Machine-learning estimates, not calculations

Task: estimate the estimated HSE06 result for a substitutional titanium impurity at the gallium site complexed with a substitutional magnesium impurity at the gallium site (TiGa–MgGa) in GaP (remark: shallow levels aren't counted).
Answer: transition level above valence band (0/-1) 1.36 eV

Q: What does surrogate HSE06 give for C on B's site next to Si on N's site in BN (space group F-43m) (remark: shallow levels aren't counted)?
A: The transition level above valence band (+2/+1) is 0.75 eV.

Task: estimate the surrogate HSE06 result for a nitrogen interstitial defect complexed with a substitutional tantalum impurity at the calcium site ($\mathrm{N_{i}}$–$\mathrm{Ta_{Ca}}$) in fluorite CaF$_{2}$ (remark: shallow levels aren't counted).
Answer: transition level above valence band (0/-1) 8.38 eV

Task: estimate the ML-estimated HSE06 result for Ta on Ce's site next to a vacancy of Ce in ceria (CeO2) (space group Fm-3m) (remark: shallow levels aren't counted).
Answer: transition level above valence band (0/-1) 1.31 eV